Output of a DFT surrogate for possibly hypothetical materials

When a (010)-oriented surface of monoclinic Na<sub>6</sub>LaScIn<sub>4</sub>S<sub>12</sub> (C2/m, #12) (from the bulk band edges) is calculated with ML-HSE06, the IP is 5.97 eV.
When the (110) surface of RbGa2AlF8 (Cmme) (from the bulk band edges) is calculated with ML-r²SCAN+rVV10, the IP is 6.75 eV.
When the (101) surface of Na5LuW4O16 (I41/a) (from the bulk band edges) is calculated with ML-HSE06, the IP is 7.68 eV.
We ran ML-r²SCAN+U on the (010) surface of Mn2CeSbO6 (P21/c) (from the bulk band edges) and found that its IP is 4.76 eV.
When a (11-20)-oriented surface of rhombohedral Sr<sub>4</sub>NiO<sub>6</sub> (R-3c, #167) (from the bulk band edges) is calculated with ML-HSE06, the IP is 4.50 eV.
We ran ML-r2SCAN on a (11-2)-oriented surface of monoclinic MnNb<sub>3</sub>O<sub>8</sub> (P2<sub>1</sub>/c, #14) (from the bulk band edges) and found that its IP is 4.68 eV.
When the (010) surface of FeP4 (P-1) (from the bulk band edges) is calculated with ML-r2SCAN, the IP is 5.42 eV.
We ran ML-HSE06 on a (001)-oriented surface of triclinic Ga<sub>11</sub>O<sub>15</sub>N (P1, #1) (from the bulk band edges) and found that its IP is 8.20 eV.
We ran ML-HSE06 on a (11-20)-oriented surface of rhombohedral Gd<sub>6</sub>TeO<sub>12</sub> (R-3, #148) (from the bulk band edges) and found that its IP is 5.02 eV.
When a (10-14)-oriented surface of rhombohedral Ba<sub>2</sub>MgH<sub>6</sub> (R-3m, #166) (from the bulk band edges) is calculated with ML-r²SCAN+rVV10, the IP is 5.06 eV.
We ran ML-r2SCAN on a (120)-oriented surface of tetragonal ZnBeAlPN<sub>4</sub> (I-4, #82) (from the bulk band edges) and found that its IP is 6.49 eV.
When the (11-1) surface of LaBO3 (P21/m) (from the bulk band edges) is calculated with ML-HSE06, the IP is 6.96 eV.
When a (101)-oriented surface of tetragonal MgZnIn<sub>4</sub>Si<sub>2</sub>N<sub>8</sub> (I-42m, #121) (from the bulk band edges) is calculated with ML-HSE06, the IP is 5.74 eV.
We ran ML-HSE06 on a (11-1)-oriented surface of monoclinic AuSO<sub>4</sub> (C2/c, #15) (from the bulk band edges) and found that its IP is 8.52 eV.
When the (11-20) surface of CaCO3 (R-3c) (from the bulk band edges) is calculated with ML-r²SCAN+U, the IP is 6.71 eV.
We ran ML-r2SCAN on a (130)-oriented surface of orthorhombic SrZrO<sub>3</sub> (Cmcm, #63) (from the bulk band edges) and found that its IP is 4.83 eV.
When the (01-18) surface of ZnGaNS (R3m) (from the bulk band edges) is calculated with ML-HSE06, the IP is 6.42 eV.
When a (001)-oriented surface of tetragonal HgCdZn<sub>2</sub>S<sub>4</sub> (I-42m, #121) (from the bulk band edges) is calculated with ML-r2SCAN, the IP is 5.83 eV.
We ran ML-r²SCAN+rVV10 on the (310) surface of C8H4O4Sn (C2) (from the bulk band edges) and found that its IP is 6.13 eV.
We ran ML-HSE06 on a (10-1)-oriented surface of triclinic Rb<sub>10</sub>MnGa<sub>3</sub>Al<sub>6</sub>O<sub>20</sub>(OH)<sub>4</sub> (P1, #1) (from the bulk band edges) and found that its IP is 5.08 eV.
We ran ML-HSE06 on a (0001)-oriented surface of benitoite-type BaTiGe<sub>3</sub>O<sub>9</sub> (from the bulk band edges) and found that its IP is 5.32 eV.
When a (1-31)-oriented surface of triclinic Rb<sub>3</sub>HfTeIr<sub>3</sub>Pt<sub>7</sub>Se<sub>24</sub> (P1, #1) (from the bulk band edges) is calculated with ML-HSE06, the IP is 5.34 eV.
When the (11-20) surface of Ra2Pb2S5 (R32) (from the bulk band edges) is calculated with ML-HSE06, the IP is 4.67 eV.
We ran ML-HSE06 on a (0001)-oriented surface of trigonal YRh(BO<sub>3</sub>)<sub>2</sub> (P-3, #147) (from the bulk band edges) and found that its IP is 5.93 eV.